Estimates, from a fitted model

For each compound: ML-estimated volume per atom [Å³/atom]; ML-estimated Debye temperature [K]
ReS2Cl12 is 26.9, 150
LiLaH2Au2F12 is 13.65, 211
PrWClO4 is 16.22, 287
H4ILiO2 is 13.96, 226
C2OCl5 is 22.3, 163
Dy4TlGa2BiS11 is 22.9, 245
CoSbSi is 16.53, 432
Hf2Y2Te7 is 30.6, 182